Machine-learning estimates, not calculations

an AlB2 (10-12)/NaBr (100) stack was studied in ML-predicted r²SCAN+rVV10 (remark: this method failed a lab check: work of separation), where its interfacial work of separation equals 0.5 J/m2.

Within ML-predicted r²SCAN+rVV10, Fm-3m Cu(100) on P-3m1 CaMg2As2(10-11) (remark: this method failed a lab check: work of separation) is found to have an interfacial work of separation of 1.3 J/m2.

Pnma Ru2Si(010) on Ama2 Sr2GeSe4(010) was studied in ML-predicted r²SCAN+rVV10 (remark: this method failed a lab check: work of separation), where its interfacial work of separation equals 1.3 J/m2.

a PtCoO2 (0001)/Li (110) stack was studied in ML-predicted r²SCAN+rVV10, where its interfacial work of separation equals 5 J/m2.

a Zr3AlN (001)/Ag2BaGeS4 (110) stack was studied in ML-predicted r²SCAN+rVV10 (remark: this method failed a lab check: work of separation), where its interfacial work of separation equals 2.2 J/m2.

Within ML-predicted r²SCAN+rVV10, a Nb5Ge3 (101)/ZnO (11-20) stack (remark: this method failed a lab check: work of separation) is found to have an interfacial work of separation of 2.4 J/m2.

Within ML-predicted r²SCAN+rVV10, an YGe3 (021)/RhTe (10-10) stack is found to have an interfacial work of separation of 1.7 J/m2.

Within ML-predicted r²SCAN+rVV10, a TiSb2 (110)/tetragonal MoO2 (101) stack is found to have an interfacial work of separation of 2.1 J/m2.

Fdd2 Ba3P4(010) on Pmc21 AlGaN2(010) [wurtzite (10-10)] was studied in ML-predicted r²SCAN+rVV10, where its interfacial work of separation equals 1 J/m2.

Within ML-predicted r²SCAN+rVV10, P63/mmc RhTe(10-10) on Cmcm SrSn(010) is found to have an interfacial work of separation of 1 J/m2.

Within ML-predicted r²SCAN+rVV10, a Ta2AlC (0001)/NbRu (110) stack is found to have an interfacial work of separation of 5.7 J/m2.

Within ML-predicted r²SCAN+rVV10, a Ta3Al2C (100)/Ba2ZrS4 (001) stack (remark: this method failed a lab check: work of separation) is found to have an interfacial work of separation of 1.8 J/m2.

Within ML-predicted r²SCAN+rVV10, Fd-3m C(110) on I-42d CuAlS2(110) is found to have an interfacial work of separation of 1.3 J/m2.

a Co2B (110)/Ti2AlN (0001) stack was studied in ML-predicted r²SCAN+rVV10, where its interfacial work of separation equals 5.6 J/m2.

an YbIn (110)/CaO (100) stack was studied in ML-predicted r²SCAN+rVV10 (remark: this method failed a lab check: work of separation), where its interfacial work of separation equals 0.8 J/m2.

a rhombohedral LaAlO3 (10-14)/BeSe (100) stack was studied in ML-predicted r²SCAN+rVV10, where its interfacial work of separation equals 1.5 J/m2.